These calculated values have been blurred a little, so none is exact

At the approximate r2SCAN level, phosphorus hopping via vacancies in AlN (space group P63mc) (wurtzite, on N's site, paired with a vacancy of N, charge +1) shows a migration enthalpy (within the (0 0 1) plane) of 4.72 eV. According to approximate r2SCAN, Pt in interstitial configuration carrying total charge 0 in Al2O3 (corundum) (remark: r2SCAN's barrier changed by +0.32 eV from the smaller supercell to the larger, so it may not be converged in the cell's size) has a migration barrier (in all three dimensions) of 1.23 eV. According to approximate r2SCAN, In migration by the interstitial mechanism in Y3Al5O12 (space group Ia-3d) (garnet, charge +1) has a rate-limiting migration barrier (in all three dimensions) of 0.37 eV. According to approximate HSE06, mobile interstitial Fe carrying total charge +2 in GaN (space group P63mc) (wurtzite, unpaired electrons: 4) has a hopping barrier for long-range diffusion (within the (0 0 1) plane) of 0.81 eV. At the approximate r2SCAN level, the -1 state of N on interstitial sites in GaAs (space group F-43m) (zinc-blende) shows a migration barrier (in all three dimensions) of 1.34 eV. At the approximate r2SCAN level, Ti(i), q = +1 in BAs (zinc-blende, unpaired electrons: 3) (remark: If the spin changes on the way, to 1 unpaired electrons, the barrier in r2SCAN could be as low as 2.75 eV; If the spin changes on the way, to 1 unpaired electrons, the barrier in HSE06 could be as low as 2.76 eV) shows an activation energy for migration (in all three dimensions) of 2.77 eV. At the approximate r2SCAN level, interstitial manganese diffusion in InGaZnO4 (space group P2/m) (ordered crystalline, charge +3, unpaired electrons: 4) (remark: In r2SCAN a form with the displaced host atom further from the guest, or the host further rearranged, lies up to 0.1 eV below the lowest compact form) shows a migration enthalpy (along [0 1 0]) of 0.47 eV. At the approximate r2SCAN level, the Ni interstitial [0] in ZrO2 (monoclinic) shows a hopping barrier for long-range diffusion (within the (1 0 0) plane) of 1.42 eV. At the approximate r2SCAN level, Ar_i in the 0 charge state in Y2O3 (bixbyite) shows a migration barrier (in all three dimensions) of 1.62 eV. According to approximate r2SCAN, hafnium migration by the interstitial mechanism in SiGe (space group F-43m) (ordered zinc-blende, charge 0, unpaired electrons: 2) (remark: If the spin changes on the way, to 0 unpaired electrons, the barrier in HSE06 could be as low as 1.75 eV) has a migration barrier (in all three dimensions) of 1.77 eV. According to approximate r2SCAN, the Zr_Ti-V_Ti pair with charge -4 in TiO2 (anatase) (remark: The r2SCAN search in 96 sites also met a path whose top is at only about 2.0 eV) has a hopping barrier for long-range diffusion (in all three dimensions) of 2.32 eV. According to approximate HSE06, interstitial palladium diffusion in BN (space group F-43m) (zinc-blende, charge +2, unpaired electrons: 2) (remark: If the spin changes on the way, to 0 unpaired electrons, the barrier in r2SCAN could be as low as 2.29 eV; In HSE06 the form with 0 unpaired electrons is 0.10 eV lower, and its own barrier is 2.36 eV) has a migration energy (in all three dimensions) of 2.67 eV. According to approximate r2SCAN, vacancy-assisted C on N sites (with V_N) in ZrN (rock-salt) has a migration barrier (in all three dimensions) of 4.33 eV. At the approximate HSE06 level, indium migration by the vacancy mechanism in C (space group Fd-3m) (diamond-cubic, on C's site, paired with a vacancy of C, charge +1) (remark: At the highest saddle the closed shell isn't the lowest electronic state) shows a hopping barrier for long-range diffusion (in all three dimensions) of 11.35 eV. At the approximate r2SCAN level, the Al interstitial carrying total charge +3 in GaP (zinc-blende) shows a hopping barrier for long-range diffusion (in all three dimensions) of 1.36 eV. At the approximate r2SCAN level, diffusing Fe interstitials [0] in MoS2 (space group P63/mmc) (bulk 2H, unpaired electrons: 2) (remark: By the program's test, r2SCAN's top is a crossing of two electronic states, and not a smooth saddle; In r2SCAN, at the highest saddle, 1.0 electrons are in levels that lie above the host's conduction edge or under 0.15 eV below it, so they may be the host's, and the defect may not hold this charge there) shows a migration enthalpy (within the (0 0 1) plane) of 0.65 eV. According to approximate r2SCAN, mobile interstitial H, q = +1 in WS2 (space group P63/mmc) (bulk 2H) has a long-range migration barrier (within the (0 0 1) plane) of 0.09 eV. At the approximate r2SCAN level, Sn on interstitial sites with charge 0 in 4H-SiC (remark: r2SCAN's barrier changed by +0.55 eV from the smaller supercell to the larger, so it may not be converged in the cell's size) shows a rate-limiting migration barrier (within the (0 0 1) plane) of 2.6 eV. According to approximate r2SCAN, Ni-site Pt with an adjacent Ni vacancy in NiSi2 (fluorite-type) (remark: In r2SCAN the search met a form with two or more host atoms on other elements' sites, 3.0 eV under the path's top; The r2SCAN search in 96 sites also met a path whose top is at only about 2.9 eV) has a migration barrier (in all three dimensions) of 3.88 eV. According to approximate r2SCAN, the +1 state of N on interstitial sites in MgO (space group Fm-3m) (rock-salt, unpaired electrons: 2) has a migration barrier (in all three dimensions) of 2.49 eV. According to approximate r2SCAN, Ge_Ta–V_Ta pair in Ta (bcc) has a kinetic barrier to long-range diffusion (in all three dimensions) of 0.82 eV. At the approximate r2SCAN level, N on O moving with a neighbouring V_O carrying total charge -1 in Ga2O3 (β-phase) shows a migration enthalpy (along [0 1 0]) of 3.75 eV. At the approximate HSE06 level, the Ga interstitial with charge +1 in ZnS (zinc-blende) shows a diffusion barrier (in all three dimensions) of 0.26 eV. At the approximate r2SCAN level, Ta_i, q = +2 in CdTe (zinc-blende, unpaired electrons: 3) (remark: The search reached its limit of time before it had tried every likely hop, so a lower path is likelier than usual; If the spin changes on the way, to 1 unpaired electrons, the barrier in r2SCAN could be as low as 0.87 eV) shows an activation energy for migration (in all three dimensions) of 1.49 eV. At the approximate r2SCAN level, Si migration by the vacancy mechanism in HfO2 (space group P21/c) (monoclinic, on Hf's site, paired with a vacancy of Hf, charge -4) shows a kinetic barrier to long-range diffusion (along [1 -1 -1]) of 4.41 eV. According to approximate r2SCAN, La on the In site paired with a In vacancy in the -3 charge state in zinc-blende InP (remark: The r2SCAN search in 216 sites also met a path whose top is at only about 1.9 eV) has a migration enthalpy (in all three dimensions) of 1.89 eV. At the approximate r2SCAN level, migration of interstitial B in ZnO (space group P63mc) (wurtzite, charge +3) shows a long-range migration barrier (within the (0 0 1) plane) of 1.07 eV. At the approximate HSE06 level, the Mg interstitial carrying total charge +2 in InGaAs2 (space group P-4m2) (ordered zinc-blende) shows a migration barrier (within the (0 0 1) plane) of 1.42 eV. At the approximate r2SCAN level, Si_Sn + V_Sn complex carrying total charge -4 in SnO2 (space group P42/mnm) (rutile) shows a diffusion barrier (along [0 0 1]) of 1.61 eV. At the approximate r2SCAN level, diffusing Cr interstitials with charge +3 in BeO (wurtzite, unpaired electrons: 3) shows a rate-limiting migration barrier (within the (0 0 1) plane) of 2.13 eV. According to approximate r2SCAN, vacancy-assisted Sn on Mo sites (with V_Mo) in bcc Mo has an activation energy for migration (in all three dimensions) of 1.38 eV. At the approximate HSE06 level, In atom at an interstitial site, q = +3 in GeO2 (α-quartz) shows a migration energy (along [0 0 1]) of 0.41 eV.